glassy SiO₂–Sc₂O₃–TiO₂ (91.8 mol% SiO₂, 3.1 mol% Sc₂O₃, 5.2 mol% TiO₂) was studied in ML-HSE06 (remark: a learned potential made the glass), where its predicted band gap including tail states equals 5.4 eV.
Within ML-r2SCAN+rVV10, an Os(101̄0) contact to 1L GaS is found to have a work per unit area to rigidly separate the interface of 1.3 J m⁻².